Surrogate-model predictions

| formula | functional | work of separation [J/m²] |
|---|---|---|
| P-3m1 Ag2F(01-11) on P63/mmc Cr2AlC(10-10) | surrogate r²SCAN+rVV10 | 1.78 |